Estimates, from a fitted model

# ML-estimated Debye θ [kelvins]; ML-estimated formation enthalpy [eV/atom]; ML-estimated thermal conductivity λ [W m⁻¹ K⁻¹]
Ni1 O5 Sr1 Y2 | 420 -3.10 2.8
SrGe3Au | 258 -0.41 28
Bi9 La11 Pd4 | 182 -1.05 0.8
B12 Na1 O27 Re1 Sr5 | 444 -2.79 2.9
CaScCd2As3 | 262 -0.84 1.8
Gd1 Li1 Se2 | 236 -1.88 1.8
C1 Ce6 Ni6 | 195 -0.39 3.3
W0.29Pt0.71 | 321 -0.25 25
LaSc4Cu3O12 | 535 -2.70 3.8
As2 Ba2 Co3 O2 | 276 -1.31 3.6
As1 Ho1 S1 | 324 -1.70 4.1
Si2Mn3Se6 | 200 -0.71 3.1
Ce1 Co4 Ga4 Lu3 Pd6 | 256 -0.67 13
Cr2.15Ir5B1.8Si0.2 | 343 -0.28 7.0
Ca2 Hf1 N7 Tb3 W1 | 430 -1.59 2.8
La1 Pd2 Sn1 | 194 -0.88 9